Properties predicted by machine learning (not first-principles results):

F6Mn2Zn (No. 58), evaluated at temperature T = 300 K / ML-r2SCAN+U / lattice thermal conductivity without isotope scattering: 4 W/m·K